compound & method & interface dipole (ID) [eV] \\
\hline
BaSnO3(100) [Pm-3m] covered by BaF2(111) [Fm-3m] & ML-r²SCAN+rVV10 & -0.5 \\
TaRuSb(110) [F-43m] covered by Ir2Si(100) [Pnma] & ML-r²SCAN+rVV10 & 0.4 \\